Estimates, from a fitted model

For each compound: ML-estimated band-gap energy [eV]; ML-estimated formation enthalpy per atom [eV/at.]; ML-estimated maximum zone-centre phonon frequency [cm-1]
Ta4AlSe8: 0.19 -0.9 381
Cs4EuSb2I12 (space group C2/m): 1.51 -1.2 160
Er(AlSe2)3: 2.50 -1.3 402
AgScSe1.6O0.004S0.196Te0.2: 1.19 -1.2 312
BaTiN2: 1.64 -1.5 796
RhBr3: 1.50 -0.59 247
AgNb2AsS10: 1.66 -0.55 530
Fe2CoAs0.02P2.98O12: 2.11 -2.1 1197